A fitted model's guesses (not simulated directly)

ML-r²SCAN gives Y₂Cu₃Ga₅ (space group Ibam) an electron-phonon resistivity at 300 K of 19.5 μΩ·cm.
ML-r²SCAN gives Ag₄Mg₅Se (space group Pmmn) an electron-phonon resistivity at 300 K of 12.8 μΩ·cm.
ML-GGA-PBEsol predicts that Sc₃Pt₅ (space group Cmmm) has an electron-phonon resistivity at 300 K of 13.0 μΩ·cm.
ML-r²SCAN predicts that Sm₃Ti₂B₂N₃ (space group I4/mmm) has an electron-phonon resistivity at 300 K of 47 μΩ·cm.
ML-PBEsol + SOC predicts that ZrSc₂Ta₃C₄ (space group R3̄c) has an electron-phonon resistivity at 300 K of 28.6 μΩ·cm.
ML-GGA-PBEsol gives GaTi₂C₃ (space group P3̄m1) an electron-phonon resistivity at 300 K of 25.3 μΩ·cm.
ML-r²SCAN gives Cr₅Te₆Se₂ (space group P1̄) an electron-phonon resistivity at 300 K of 107 μΩ·cm.
ML-GGA-PBEsol gives Pd₂VBeB₅ (space group P3m1) an electron-phonon resistivity at 300 K of 16.0 μΩ·cm.
ML-r²SCAN predicts that TiCuGe (space group I4/mmm) has an electron-phonon resistivity at 300 K of 15.6 μΩ·cm.
ML-r²SCAN gives HoAu₃Al₇ (space group R3̄c) an electron-phonon resistivity at 300 K of 17.1 μΩ·cm.
ML-r²SCAN predicts that SrAgAl (space group Pnma) has an electron-phonon resistivity at 300 K of 36.7 μΩ·cm.
ML-GGA-PBEsol gives PuTiV2Ni9 (space group P63mc) an electron-phonon resistivity at 300 K of 86 μΩ·cm.
ML-r²SCAN gives Mg6RhSb2 (space group P-62m) an electron-phonon resistivity at 300 K of 37.8 μΩ·cm.
ML-r²SCAN predicts that nickel arsenide (NiAs) (space group Pca2₁) has an electron-phonon resistivity at 300 K of 29.6 μΩ·cm.
ML-r²SCAN predicts that TbPdCd (space group P6̄2m) has an electron-phonon resistivity at 300 K of 44.4 μΩ·cm.
ML-GGA-PBEsol predicts that HfFe₆Ge₆ (space group Immm) has an electron-phonon resistivity at 300 K of 118 μΩ·cm.
ML-PBEsol + SOC predicts that Mn₄Zn₇InCo₁₂ (space group Cmmm) has an electron-phonon resistivity at 300 K of 38.5 μΩ·cm.
ML-r²SCAN gives CoRhPt₂ (space group Cmmm) an electron-phonon resistivity at 300 K of 6.2 μΩ·cm.
ML-r²SCAN gives Ti2ZnN (space group P63/mmc) an electron-phonon resistivity at 300 K of 34.0 μΩ·cm.
ML-r²SCAN predicts that SrCaV₄As₄ (space group I4/mmm) has an electron-phonon resistivity at 300 K of 57 μΩ·cm.
ML-GGA-PBEsol predicts that Zr₄ZnSn (space group P4/mcc) has an electron-phonon resistivity at 300 K of 61 μΩ·cm.
ML-r²SCAN predicts that La2Mg3Si3 (space group Immm) has an electron-phonon resistivity at 300 K of 68 μΩ·cm.
ML-GGA-PBEsol predicts that Sr₃Ca₄Sb₂PtAu (space group P2₁/m) has an electron-phonon resistivity at 300 K of 83 μΩ·cm.
ML-GGA-PBEsol predicts that AgCu₂AlSe₄ (space group I4̄2m) has an electron-phonon resistivity at 300 K of 59 μΩ·cm.
ML-GGA-PBEsol gives Ti2ZrN2 (space group Immm) an electron-phonon resistivity at 300 K of 20.7 μΩ·cm.
ML-GGA-PBEsol gives LaPd₂As₂ (space group P4/nmm) an electron-phonon resistivity at 300 K of 48 μΩ·cm.
ML-r²SCAN predicts that Ni3CuAl5 (space group Pnnm) has an electron-phonon resistivity at 300 K of 7.7 μΩ·cm.
ML-r²SCAN gives Sr₄NbSi₄Pt₃ (space group P6₃/mmc) an electron-phonon resistivity at 300 K of 61 μΩ·cm.
ML-r²SCAN gives ScCuSn (space group P63mc) an electron-phonon resistivity at 300 K of 26.4 μΩ·cm.
ML-r²SCAN predicts that Tb₃Ga (space group Pm3̄m) has an electron-phonon resistivity at 300 K of 95 μΩ·cm.
ML-r²SCAN gives WSi₃ (space group C2/m) an electron-phonon resistivity at 300 K of 35.3 μΩ·cm.
ML-r²SCAN predicts that PtCuAu₂ (space group P4/mmm) has an electron-phonon resistivity at 300 K of 3.84 μΩ·cm.